Properties predicted by machine learning for materials that may not exist (not simulated directly).

With ML-r2SCAN+rVV10 with HSE06 band edges, we obtain for the Al(111)/YVO4(110) (zircon type) interface an electron injection barrier of 0.27 eV.
With ML-r2SCAN+rVV10 with HSE06 band edges, we obtain for YP(100)/cubic GeTe(100) (remark: this method failed a lab check) an electron injection barrier of 0.53 eV.
With an ML model of a dielectric-dependent hybrid+SOC, we obtain for the Sr0.5Pb0.5Hf0.75Ge0.25O3–SrZr0.25Sn0.75O3 heterointerface (substrate: PbHf0.75Sn0.25O3(001)) (remark: this method failed a lab check) a valence-band offset (first layer minus the second layer) of 1.21 eV.
Calculations on Sr3PtGa10O20 (space group R3) with ML-HSE06, on the structure from r2SCAN yield an electronic contribution to the relative permittivity at the HSE06 level of 3.49.
With ML-r2SCAN+rVV10, we obtain for a-Ge0.48Ta0.43Ba0.09O2.12 (remark: a learned potential made the glass) a Young's modulus (Y) of 69 GPa.
Calculations on indium in silver at 550 K with ML-DFT (r2SCAN) yield a GB segregation free energy of -0.13 eV.
With ML-DFT (r2SCAN), we obtain for Mn2Ir5SiB2 (space group P4/mbm) a predicted band-gap energy of 0.00 eV.
Calculations on Ac3InGa3C3N (space group I4mm) with ML-hybrid DFT (HSE06) yield a predicted band-gap energy of 0.00 eV.
With ML-r2SCAN+rVV10, we obtain for TcIr8 (space group I4/mmm) a predicted band-gap energy of 0.00 eV.
Calculations on HfMg3 (space group I4/mmm) with ML-PBEsol+SOC yield an electrical resistivity at 300 K of 21.2 μΩ-cm.
With an ML model of a dielectric-dependent hybrid+SOC, we obtain for the β-Al1.5In0.25Ga0.25O3–β-AlGaO3 heterointerface (substrate: β-Lu1.5In0.25Sc0.25O3(001)) (remark: this method failed a lab check) a conduction-band offset (second layer minus the first layer) of 0.00 eV.
With ML-DFT (r2SCAN), we obtain for the (001) surface of Pr2SiO4(CN2) (space group P-1) (from the bulk band edges) (remark: 4f levels left out) a VBM depth below vacuum of 5.49 eV.
With ML-hybrid DFT (HSE06), we obtain for the Li(Cd) defect in Cd3Se2S (space group Cc) (remark: further charges may be stable) a (0/-) CTL above the VBM of 0.07 eV.
With ML-DFT (r2SCAN), we obtain for the indium–hafnium anti-site defect pair in Hf3InC (space group Pm-3m) (charge: 0) a formation energy of a close antisite pair of 3.32 eV.
With ML-DFT (r2SCAN), we obtain for Ba2Pd2Ga(111) surface (space group P4/mmm) a surface formation energy of 0.54 J/m^2.
With ML-r2SCAN+rVV10 with HSE06 band edges, we obtain for the CuPd(110)/CaTiO3(001) (orthorhombic perovskite type) interface an electron injection barrier of 0.56 eV.